Ti$_{2}$HgCaO$_{6}$ (Pmc2$_{1}$); ML-r2SCAN; hole effective mass 3.01 m_0
Li2MgHfS4 (P42nm), interstitial S; ML-HSE06 (remark: further charges may be stable); (+/0) defect level above the top of the valence band 0.48 eV
Bi$_{2}$Ag$_{2}$AlNb$_{2}$O$_{11}$ (P$\bar{1}$), bismuth vacancy (Vac$_\text{Bi}$) diffusion, ion charge: 2, path: the easiest; ML-r2SCAN on a learned potential's paths; diffusion barrier 2.26 eV
paralaurionite (PbOHCl), fluorine substituting for oxygen; ML-DD-RSH-CAM (remark: further charges may be stable); (+/0) defect level above the top of the valence band 3.89 eV
Ga$_{6}$Co$_{4}$MgO$_{16}$ (C2/m), neutral oxygen vacancy defect, O-rich; ML-r2SCAN; energy of formation 4.15 eV
Zn2InAlS5 (Cmcm), at 300 K; ML-r2SCAN; lattice thermal conductivity κ$_{l}$ in the absence of isotopic disorder 4.7 W/mK
VAg$_{3}$Se$_{3}$Te (R3m), vanadium vacancy defect; ML-HSE06 (remark: further charges may be stable); (+/0) defect level above the top of the valence band 0.16 eV
Li2HfSi (Fm-3m), (110) surface; ML-r2SCAN; r²SCAN adsorption energy of OH -2.35 eV
SiO$_{2}$/Au$_{3}$W interface; ML-r2SCAN (remark: a learned potential made the glass); unrelaxed W$_{sep}$ 0.11 J m⁻²
KNbO$_{3}$/Ba$_{0.5}$Ca$_{0.5}$Sn$_{0.25}$Ge$_{0.75}$O$_{3}$ heterostructure on a (001) BiScO$_{3}$ substrate; an ML model of a dielectric-dependent hybrid + SOC (remark: this method failed a lab check); conduction band offset of Ba$_{0.5}$Ca$_{0.5}$Sn$_{0.25}$Ge$_{0.75}$O$_{3}$ with respect to KNbO$_{3}$ -0.58 eV
TiN(001) on K-ended KMgF3(001) (cubic perovskite structure); ML-r2SCAN+rVV10 (remark: this method failed a lab check); work of separation 0.31 J m⁻²
ScPt (110)/CsICl$_{2}$ (11$\bar{2}$0) interface; ML-r2SCAN+rVV10 with HSE06 band edges (remark: this method failed a lab check); Φ$_{Bn}$ 1.23 eV
Ca2AlC (R-3m), neutral C vacancy, C-rich; ML-r2SCAN; energy of formation 0.67 eV
Pt$_{2}$RhW$_{2}$ (C2/m); ML-r2SCAN; bulk modulus 313 GPa
RuTa on amorphous ZrO2 with 4.5 O/nm² between them; ML-r2SCAN (remark: a learned potential made the glass; this method failed a lab check); Φ$_{m}$,eff 4.22 eV
two-layer AcAgP$_{2}$Se$_{6}$; ML-r2SCAN+rVV10 (remark: this method failed a lab check); work of separation 0.264 J m⁻²